Machine-learning estimates, not calculations

When Fm-3m Ir(100) on Pm-3m BaSnO3(110) is calculated with ML-r2SCAN+rVV10 (remark: this method failed a lab check: work of separation), the work of separation is 2.2 J/m². We ran ML-r2SCAN+rVV10 on cubic PtSn$_{2}$(111) deposited on cubic Fe$_{4}$N(110) and found that its work of separation is 2.3 J/m². When cubic NaH(100) deposited on tetragonal SnO(001) is calculated with ML-r2SCAN+rVV10, the work of separation is 0.2 J/m². We ran ML-r2SCAN+rVV10 on rhombohedral Y$_{2}$C(10$\bar{1}$4) deposited on cubic LuRh$_{2}$(110) and found that its work of separation is 3.4 J/m².